Estimates for ideal, clean interfaces

Fm-3m PtIn2(111) on C2/c ZnSiO3(100) by ML-predicted r2SCAN+rVV10 (remark: this method failed a lab check: work of separation) → work of separation per unit area 1.33 J/m^2